compound	symmetry	method	result
Mg6In3Ni16Au8	I4mm	ML-r²SCAN	plasma frequency 3.9 eV
zirconium diarsenide (ZrAs₂)	P3̄m1, #164	ML-r²SCAN	plasma frequency 3.9 eV
Mg₆Ni₅	Immm, #71	ML-r²SCAN	plasma frequency 4.2 eV
Nb₆GaC₄	P4/nbm, #125	ML-r2SCAN, from the Fermi surface	mean plasma frequency 3.1 eV
Ba₂V₉Sn	P4/mmm, #123	ML-r²SCAN	plasma frequency 2.1 eV
MnPdAs₆	P4/mmm, #123	ML-r²SCAN	plasma frequency 3.8 eV
Ti₅Cu₄Si₄	I4/m, #87	ML-r²SCAN	plasma frequency 2.4 eV
ZnNiGe₂	I4̄m2, #119	ML-r²SCAN	plasma frequency 6.0 eV
Al₂Zn	Cmcm, #63	ML-r²SCAN	plasma frequency 9.4 eV
Zr₂MoCa	Cmmm, #65	ML-r²SCAN	plasma frequency 3.5 eV
Mo₃Cr₃Zn₂	Pmm2, #25	ML-r²SCAN	plasma frequency 2.5 eV
CoVC	P3m1, #156	ML-r²SCAN	plasma frequency 2.9 eV
ScCo4Al	F-43m	ML-r²SCAN	plasma frequency 4.0 eV
Zr₃TiPt₂N	Immm, #71	ML-r²SCAN	plasma frequency 2.8 eV
LiCr₃₇Te₃₆	P1, #1	ML-r²SCAN	plasma frequency 0.5 eV
SrMnSb2	Pnma	ML-r²SCAN	plasma frequency 1.8 eV